Machine-learning estimates, not calculations

tetragonal Ca4As2O (101) covered by pyrite-type PdAs2 (100) | estimated r2SCAN+rVV10 (remark: this method failed a lab check: work of separation) | interfacial work of separation: 1.22 J m⁻²
cubic YPt3 (110) covered by α-Pt2Si (100) | estimated r2SCAN+rVV10 | interfacial work of separation: 4.38 J m⁻²
monoclinic PaOBr3 (10-1) covered by cubic MnSe (100) | estimated r2SCAN+rVV10 | interfacial work of separation: 0.37 J m⁻²
rock-salt NiO (100) covered by pyrite-type PdSb2 (100) | estimated r2SCAN+rVV10 (remark: this method failed a lab check: work of separation) | interfacial work of separation: 0.93 J m⁻²
tetragonal AlGaAs2 (100) [zincblende (110)] covered by rhombohedral NaHoS2 (10-14) | estimated r2SCAN+rVV10 | interfacial work of separation: 0.67 J m⁻²
chalcopyrite CuInTe2 (110) covered by rhombohedral Bi (0001) | estimated r2SCAN+rVV10 (remark: this method failed a lab check: work of separation) | interfacial work of separation: 0.28 J m⁻²
Im-3m V(100) on P6/mmm NbB2(10-11) | estimated r2SCAN+rVV10 | interfacial work of separation: 4.42 J m⁻²
F-43m AlSb(110) on P21/c As2Se3(010) | estimated r2SCAN+rVV10 | interfacial work of separation: 0.46 J m⁻²
body-centered tetragonal In (101) covered by hexagonal NbN (10-11) | estimated r2SCAN+rVV10 | interfacial work of separation: 2.59 J m⁻²
Fm-3m Th(111) on P213 PtAl(111) | estimated r2SCAN+rVV10 | interfacial work of separation: 3.82 J m⁻²
Fm-3m ScS(100) on Cmcm HfSi2(010) | estimated r2SCAN+rVV10 | interfacial work of separation: 3 J m⁻²
Pm-3m TiIr3(100) on Cmcm MgTi2O5(001) | estimated r2SCAN+rVV10 (remark: this method failed a lab check: work of separation) | interfacial work of separation: 2.06 J m⁻²
cubic Cs2PbCl6 (110) covered by tetragonal Nb5Te4 (100) | estimated r2SCAN+rVV10 (remark: this method failed a lab check: work of separation) | interfacial work of separation: 0.99 J m⁻²
Fm-3m Co2MnSi(111) on P-3m1 TiSe2(0001) | estimated r2SCAN+rVV10 | interfacial work of separation: 1.78 J m⁻²
Pm-3n V3Sb(110) on Fm-3m Pt(100) | estimated r2SCAN+rVV10 | interfacial work of separation: 6.65 J m⁻²
α-Pa (101) covered by trigonal V6C5 (0001) | estimated r2SCAN+rVV10 | interfacial work of separation: 4.75 J m⁻²
P21/m ZrSe3(001) on F-43m SiC(110) | estimated r2SCAN+rVV10 | interfacial work of separation: 0.45 J m⁻²
rock-salt NaI (110) covered by tetragonal La2O2Te (103) | estimated r2SCAN+rVV10 | interfacial work of separation: 0.42 J m⁻²
tetragonal Ti5Se4 (100) covered by cubic LaMg2 (110) | estimated r2SCAN+rVV10 | interfacial work of separation: 1.16 J m⁻²
fcc Au (100) covered by cubic TiRu (100) | estimated r2SCAN+rVV10 | interfacial work of separation: 4.1 J m⁻²
Fm-3m CoSi2(111) on I4/mmm HfH2(112) | estimated r2SCAN+rVV10 | interfacial work of separation: 2.66 J m⁻²
bcc Li (111) covered by hexagonal Ru (0001) | estimated r2SCAN+rVV10 | interfacial work of separation: 2.44 J m⁻²
cubic SiGe (110) covered by cubic Gd2O3 (110) | estimated r2SCAN+rVV10 | interfacial work of separation: 1.78 J m⁻²
NiAl (110) in contact with OsO2 (110) (rutile structure) | estimated r2SCAN+rVV10 (remark: this method has passed no lab check, and failed one on pairs that react) | interfacial work of separation: 2.54 J m⁻²
tetragonal Hf3Si2 (110) covered by hexagonal ZrB2 (0001) | estimated r2SCAN+rVV10 | interfacial work of separation: 6.57 J m⁻²
Ce (111) in contact with PbO (001) (litharge structure) | estimated r2SCAN+rVV10 (remark: this method failed a lab check: a work of adhesion's change between two substrates) | interfacial work of separation: 0.7 J m⁻²
rhombohedral LaAlO3 (01-12) covered by rhombohedral NaErS2 (10-14) | estimated r2SCAN+rVV10 | interfacial work of separation: 0.97 J m⁻²
V (110) in contact with Ta2C (01−12) (anti-CdI2 structure) | estimated r2SCAN+rVV10 (remark: this method has passed no lab check, and failed one on pairs that react) | interfacial work of separation: 4.63 J m⁻²
tetragonal Hf2Ge (112) covered by L12 NbRh3 (110) | estimated r2SCAN+rVV10 | interfacial work of separation: 4.81 J m⁻²
cubic BaO (100) covered by tetragonal NbPd3 (001) | estimated r2SCAN+rVV10 (remark: this method failed a lab check: work of separation) | interfacial work of separation: 2.36 J m⁻²
bcc Ta (110) covered by orthorhombic RuB2 (100) | estimated r2SCAN+rVV10 | interfacial work of separation: 5.44 J m⁻²
P-1 CaGe2O5(10-1) on P42/mnm MnF2(100) | estimated r2SCAN+rVV10 | interfacial work of separation: 1.1 J m⁻²